Approximate values: calculated results with some random noise added.

Approximate r2SCAN+rVV10 with HSE06 band edges predicts the CBO (RbAu − CaHCl) for Pm-3m RbAu(100) on P4/nmm CaHCl(001) to be about -2.2 eV.
This section concerns a film of silver molybdate (110) on calcium orthostannate (101), whose CBO (Ag2MoO4 − Ca2SnO4) in approximate r2SCAN+rVV10 with HSE06 band edges is -0.61 eV.
The approximate r2SCAN+rVV10 with HSE06 band edges prediction for the CBO (NbRuSb − BeSe) of a film of NbRuSb(110) on beryllium selenide (110) is -0.9 eV.
According to approximate r2SCAN+rVV10 with HSE06 band edges, the CBO (Y2O3 − LaAlO3) for a film of yttrium oxide (110) on rhombohedral lanthanum aluminate (11-20) equals about 0.36 eV.
With exchange and correlation described by approximate r2SCAN+rVV10 with HSE06 band edges, the CBO (Pb3O4 − MgMoO4) for a film of red lead (100) on magnesium molybdate (010) is -1.65 eV.
